{"compound": "amorphous B33Se16S51", "method": "ML-DFT-r2SCAN", "remark": "a learned potential made the glass", "static relative permittivity": 6.0}
{"compound": "Mo3Ru2ZnSn3", "space_group": "P-62m", "method": "ML-DFT-r2SCAN", "ωp [eV]": 2.6}
{"compound": "YBiSe3", "space_group": "P21/m", "system": "point defect Mg_{Y}", "method": "ML-DFT-HSE06", "remark": "further charges may be stable", "acceptor ionization energy (0/−1) [eV]": 0.0}
{"compound": "Hf3Li4As4", "space_group": "P42/mnm", "method": "ML-DFT-r2SCAN", "formation enthalpy [eV/atom]": -0.9}